Estimated by a model fitted to DFT

ZnO (P63mc), As migration by the interstitial mechanism, wurtzite, charge +5 / estimated r2SCAN / migration barrier: 1.76 eV
rutile SnO2, diffusion of interstitial H, q=-1 / ML-predicted HSE06 / migration barrier: 0.58 eV
tetragonal SrTiO3, diffusion of interstitial Y, q=+3 / ML-r2SCAN / migration barrier: 1.65 eV
monoclinic HfO2, diffusion of interstitial Si, q=+2 / estimated HSE06 / migration barrier: 2.77 eV
rhombohedral YOF, V_Y-mediated La_Y diffusion, q=-3 / ML-r2SCAN / migration barrier: 3.11 eV
ZrO2 (P42/nmc), Ru migration by the interstitial mechanism, tetragonal, charge +1 / estimated r2SCAN / migration barrier: 2.22 eV
3C-SiC, V_C-mediated In_C diffusion, q=+3 / ML-estimated HSE06 / migration barrier: 6.21 eV
GeO2 (P42/mnm), Co migration by the interstitial mechanism, rutile, charge +3 / ML-predicted r2SCAN / migration barrier: 2.21 eV
Ge, V_Ge-mediated Au_Ge diffusion, q=+1 / estimated r2SCAN / migration barrier: 0.88 eV
zinc-blende ZnS, V_S-mediated As_S diffusion, q=0 / surrogate HSE06 / migration barrier: 2.32 eV
anatase TiO2, diffusion of interstitial Co, q=+2 / surrogate r2SCAN / migration barrier: 0.79 eV
α-quartz SiO2, diffusion of interstitial Ge, q=-2 / ML-estimated r2SCAN / migration barrier: 1.07 eV
ordered zinc-blende SiGe, diffusion of interstitial Y, q=+1 / ML-predicted HSE06 / migration barrier: 1.86 eV
Si, diffusion of interstitial Sb, q=0 / estimated HSE06 / migration barrier: 0.8 eV
garnet Y3Al5O12, diffusion of interstitial Br, q=+1 / ML-estimated HSE06 / migration barrier: 1.14 eV
InP, diffusion of interstitial Sc, q=+3 / ML-r2SCAN / migration barrier: 1.63 eV
rock-salt ZrN, V_N-mediated Ga_N diffusion / ML-estimated r2SCAN / migration barrier: 3.84 eV
TiN, V_N-mediated Te_N diffusion / ML-estimated r2SCAN / migration barrier: 4.03 eV
zinc-blende BAs, diffusion of interstitial Mo, q=+3 / ML-r2SCAN / migration barrier: 2.67 eV
GaSb, diffusion of interstitial I, q=+1 / ML-predicted r2SCAN / migration barrier: 1.17 eV
GaAs, diffusion of interstitial Co, q=0 / estimated HSE06 / migration barrier: 0.28 eV
bixbyite Y2O3, V_O-mediated Cl_O diffusion, q=+1 / ML-HSE06 / migration barrier: 2.81 eV
wurtzite BeO, V_Be-mediated Ba_Be diffusion, q=-2 / surrogate HSE06 / migration barrier: 2.56 eV
La2O3 (P-3m1), Nb migration by the vacancy mechanism, hexagonal, on La's site, paired with a vacancy of La, charge -1 / ML-predicted r2SCAN / migration barrier: 2.12 eV